Machine-learning estimates, not calculations

crystal; theory; remark; result
Ta(110) on Li-ended LiAlO2(101) (γ-LiAlO2 structure); ML-estimated r2SCAN+rVV10; this method failed a lab check: a work of adhesion's change between two substrates; interfacial cleavage energy 1.16 J/m²
Pnma SrCaSn(100) on P4/mmm K2PdCl4(001); ML-estimated r2SCAN+rVV10; -; work of separation (WoS) 1.2 J/m²
orthorhombic YSi(001) grown on cubic TiN(100); ML-estimated r2SCAN+rVV10; -; work of separation (WoS) 1.22 J/m²
tetragonal Nb₅Se₄(100) grown on NaCl-type NdTe(100); ML-estimated r2SCAN+rVV10; -; work of separation (WoS) 0.52 J/m²
bcc K(100) grown on tetragonal TaAs(103); ML-estimated r2SCAN+rVV10; -; work of separation (WoS) 0.97 J/m²
hexagonal Tc(0001) grown on trigonal Ti₃O(0001); ML-estimated r2SCAN+rVV10; -; work of separation (WoS) 5.33 J/m²
CsCl-type TmTl(100) grown on tetragonal Cu₂ZnGeS₄(001); ML-estimated r2SCAN+rVV10; this method failed a lab check: work of separation; work of separation (WoS) 3.35 J/m²
orthorhombic InS(100) grown on tetragonal CdGeAs₂(100); ML-estimated r2SCAN+rVV10; -; work of separation (WoS) 0.37 J/m²
Fm-3m ErAs(100) on P6/mmm LaCu2(10-10); ML-estimated r2SCAN+rVV10; -; work of separation (WoS) 1.8 J/m²
trigonal Zr₅Te₆(112̄0) grown on tetragonal NbAs(001); ML-estimated r2SCAN+rVV10; -; work of separation (WoS) 3.21 J/m²
hexagonal Zr₅Si₃(101̄1) grown on rhombohedral KSmS₂(101̄4); ML-estimated r2SCAN+rVV10; this method failed a lab check: work of separation; work of separation (WoS) 1.39 J/m²
P63/mmc Co(10-11) on Fm-3m BaS(100); ML-estimated r2SCAN+rVV10; this method failed a lab check: work of separation; work of separation (WoS) 1.27 J/m²
rhombohedral Pt₃Te₄(0001) grown on hexagonal SrIn₂P₂(0001); ML-estimated r2SCAN+rVV10; this method failed a lab check: work of separation; work of separation (WoS) 1.41 J/m²
cubic FeRh(100) grown on rhombohedral RbErS₂(101̄4); ML-estimated r2SCAN+rVV10; this method failed a lab check: work of separation; work of separation (WoS) 1.51 J/m²
Im-3m Mo(100) on Fm-3m MnS(100); ML-estimated r2SCAN+rVV10; this method failed a lab check: work of separation; work of separation (WoS) 2.34 J/m²
cubic ScPt₃(100) grown on cubic BaO(100); ML-estimated r2SCAN+rVV10; this method failed a lab check: work of separation; work of separation (WoS) 1.98 J/m²